MnSi$_{2}$ [Cmce], P$_{Si}$ by ML-r²SCAN with HSE06 band edges (remark: further charges may be stable) => acceptor ionization energy (-1/0) 1.29 eV